Properties predicted by machine learning for known or invented materials (not calculations):

Calculations on Cs2SrNpTe4 (P2/m) with ML-r²SCAN+rVV10 yield a hole mass of 1.02 m_e.